Estimated by a model fitted to DFT

Formula & Space group & System & Method & Result \\
\hline
β-Si3N4 & - & H_i interstitial beside substitutional Fe on the Si sublattice & estimated HSE06 & equilibrium binding energy at mid-gap 1.09 eV \\
4H-SiC & - & W_int in the +3 charge state & estimated r2SCAN & migration barrier 2.26 eV \\
wurtzite GaN & - & nearest-neighbor pair of Zr at a Ga site and Zn substituting for Ga & ML-predicted HSE06 & neutral binding energy 3.43 eV \\
diamond cubic Si & Fd-3m & As-on-Si substitution and Mn at an interstitial site side by side & estimated HSE06 & complex binding energy, As_Si(+1) + Mn_i(0) + e⁻ → As_Si–Mn_i(0) 0.36 eV \\